{"formula": "ScAl3Zn4O10", "sg": "P1", "xc": "ML-r²SCAN", "total magnetic moment per atom [Bohr magnetons per atom]": 0.000}
{"formula": "Nb6GaGe", "sg": "P-6m2, no. 187", "xc": "ML-r²SCAN", "electronic density of states at the Fermi level N(EF) [per eV per atom]": 0.82}
{"formula": "Sc4Be2Fe4Ge3Rh", "sg": "P1", "xc": "ML-r²SCAN", "remark": "probably metallic, and in good metals electrons carry most of the heat", "minimum lattice thermal conductivity [W/(m K)]": 1.16}
{"formula": "Cd3Si4As5P3", "sg": "P212121", "xc": "ML-r2SCAN+rVV10 and r2SCAN", "largest ωLO among the polar modes [1/cm]": 478}
{"formula": "Ba2Ag6ZnB", "sg": "Cmm2", "xc": "ML-r²SCAN", "bulk resistivity × electron mean free path [×10⁻¹⁶ Ω m²]": 26.4}
{"formula": "Sr3InP3", "sg": "Cmce, no. 64", "case": "at T = 300 K", "xc": "ML-r2SCAN+rVV10", "wave-like tunneling share of κL in percent": 9.5}
{"formula": "PbC10N2H8I2", "sg": "Pmmm, no. 47", "xc": "ML-r2SCAN+rVV10", "33 component of the elastic stiffness tensor in Voigt notation [GPa]": 32}
{"formula": "ZnRuSb4", "sg": "P2/m, no. 10", "xc": "ML-r²SCAN", "11 component of the elastic stiffness tensor in Voigt notation [GPa]": 150}